Surrogate-model predictions

1. 4H-silicon carbide, diffusion of carbon-site lithium via carbon vacancies, singly negative: estimated DFT-r2SCAN migration barrier 4.27 eV
2. anatase titanium dioxide, interstitial fluorine diffusion, singly negative: estimated DFT-r2SCAN migration barrier 0.58 eV